Q: What does ML-r2SCAN give for RbLi5Ta6Te12 in P31m?
A: The mass density is 7.41 g/cc.

Task: estimate the ML-r²SCAN+rVV10 result for BaAsC in Pccm.
Answer: mass density 4.75 g/cc

Q: What does ML-r2SCAN give for La2Pt3Al4Sb in P-4m2?
A: The formation enthalpy with spin-orbit coupling is -1.06 eV/atom.

Task: estimate the ML-r2SCAN result for SeYCuSn in F-43m.
Answer: elastic modulus c12 55 GPa

Q: What does ML-r2SCAN give for Ba6ZnH2O6 in Cmce?
A: The predicted derivative of the band gap with respect to ln V is 1.24 eV.

Q: What does ML-r2SCAN give for MoPt8 in C2?
A: The luminous transmittance of a 10 nm thick film is 10.2 %.

Q: What does ML-r2SCAN give for LiN in Fm-3m?
A: The vibrational free energy at 50 K is 81.4 meV per atom.

Q: What does ML-r2SCAN give for BaSrGe6 in Pmm2?
A: The DOS at the Fermi level is 0.294 per eV per atom.

Task: estimate the ML-r²SCAN+rVV10 result for Al3BiAs2S9 in R-3 (at T = 300 K).
Answer: κ_L along c 1.16 W/m-K

Q: What does ML-r2SCAN give for Y2Ta3Ge4 in P21/c?
A: The total magnetic moment per atom is 0.000 Bohr magnetons per atom.

Task: estimate the ML-r2SCAN result for NiSiSb in Pbca.
Answer: maximum phonon gap 20 cm^-1

Q: What does ML-r²SCAN+SOC give for K2Gd2Ga2P4O17 in P-1?
A: The spin-splitting parameter α of the valence band is 0.0000 eV Å.

Q: What does ML-r²SCAN+rVV10 give for AgHg2AlS4 in I-42m?
A: The hole effective mass in the ab plane is 1.23 m₀.

Q: What does ML-r2SCAN give for Mg3In2GaNi8Pt4 in Pmmm?
A: The DOS at the Fermi level is 0.550 per eV per atom.

Q: What does ML-r²SCAN+U shifted to the HSE06 gap give for Na5FeTi2O8 in C2?
A: The direct absorption onset at α = 10 μm⁻¹ is 4.44 eV.

Q: What does ML-r²SCAN+SOC give for RhSbS in P213?
A: The SOC-induced valence-band spin splitting is 65.73 meV.

Q: What does ML-r2SCAN give for CoRh4La2Ge in P4/mmm?
A: The imaginary dielectric function ε_2 (interband only) at 5 eV is 9.9.

Q: What does ML-r²SCAN shifted to the HSE06 gap give for NaVO3 in P21/c?
A: The direct absorption onset at α = 1 μm⁻¹ is 4.85 eV.

Task: estimate the ML-r2SCAN result for Ca2Pt3Pd2B4 in Fmmm.
Answer: N(E_F) with SOC 0.251 per eV per atom

Q: What does ML-r2SCAN give for Mo3Zn2Hf2 in R-3m?
A: The perceptual lightness L* is 79.4.

Q: What does ML-r2SCAN give for Hf4VLi4P4 in I4/m?
A: The transverse contraction ratio is 0.208.

Task: estimate the ML-r²SCAN+SOC result for CsTh2(PO4)3 in C2/c.
Answer: energy separation of the spin-split conduction bands 0.0 meV

Task: estimate the ML-r²SCAN+rVV10 result for Ba2MgP2 in P-3c1.
Answer: hole effective mass in the ab plane 1.23 m₀

Task: estimate the ML-r2SCAN result for YCu3Zn2 in P6/mmm.
Answer: formation enthalpy with spin-orbit coupling -0.27 eV/atom